Calculated results with some random noise added

approximate HSE06 gives the F_O-N_i complex in monoclinic HfO2 (remark: F_O–N_i can rearrange into a lower defect) a ε(+4/+3) above the valence band maximum of 0.93 eV.

approximate HSE06 gives the Cl_O-Zn_Al pair in α-Al2O3 (remark: at or just beyond a band edge in HSE06) a thermodynamic charge transition level (0/-2) from the valence band of 8.06 eV.